| crystal | space group | case | method | remark | result |
|---|---|---|---|---|---|
| NiCoVO5 | C2/c, no. 15 | - | ML-r²SCAN+U | - | formation enthalpy -1.65 eV per atom |
| MgFe2O4 | P4_122, no. 91 | - | ML-r2SCAN | - | r2SCAN electronic dielectric constant 5.13 |
| amorphous Si74Sc16Ti10 oxynitride with 6% N | - | - | ML-r2SCAN | a learned potential made the glass | estimated E_g (with band tails) 2.94 eV |
| Zn3N | Pm-3m, no. 221 | Zn vacancy migration, ion charge: 1, path: the easiest | ML-HSE06 on a learned potential's paths | - | diffusion energy barrier 0.52 eV |